* MgLu2I2 in P-3m1: ML-r2SCAN+U+rVV10 magnetic moment 0.001 μB/atom
* tetragonal Ba20SbIr3Pd6Au10 in P-4m2, #115: ML-r²SCAN localised surface plasmon Q factor (−ε_1/ε_2) for 633 nm light 0.10
* triclinic SrPtIrO6 in P-1, #2: ML-r²SCAN predicted ∂E_g/∂(ln V) 0.28 eV
* orthorhombic Y5Ag11 in Immm, #71: ML-r²SCAN reflectivity at 450 nm 49.1 %
* cubic Co2ZnSi in Fm-3m, #225: ML-r²SCAN lowest plasmon energy ħω_pl 20.1 eV
* tetragonal Ti3W7 in P4/mmm, #123: ML-r²SCAN average volume per atom 15.8 Å³ per atom
* rhombohedral Sr3GdRhO6 in R-3c, #167: ML-r²SCAN predicted ∂E_g/∂(ln V) -1.48 eV
* tetragonal K2MnSiTe4 in I-42m, #121: ML-r2SCAN+rVV10 ΔE to next VB (same spin) 0.030 eV
* NiCu6In2 in C2/m: ML-r²SCAN rms Fermi velocity ⟨v_F²⟩^(1/2) 8.9 ×10⁵ m/s
* P63/mmc MoSe2(0001) on I-42d CuGaS2(110): ML-r2SCAN+rVV10 interface dipole potential step ΔV -0.08 eV
* MgAl3Ga2 in P6/mmm: ML-r²SCAN reflectivity at 450 nm 86.3 %
* amorphous Al–Si–Te (18 at.% Al, 13 at.% Si and 69 at.% Te): ML-r2SCAN+rVV10 (remark: a learned potential made the glass) CN_avg 2.9
* BaPbGaF7 in C2/c: ML-r2SCAN+U F_vib including zero-point energy at 50 K 42.4 meV atom⁻¹
* orthorhombic Fe6InB2 in Immm, #71: ML-r²SCAN plasma frequency along the direction where it is lowest 2.87 eV
* monoclinic AgNbS2 in P2_1/c, #14: ML-r2SCAN+rVV10 C11 133 GPa
* rhombohedral Ca6AlAg6Sn3 in R-3m, #166: ML-r²SCAN DOS at the Fermi level 0.370 per eV per atom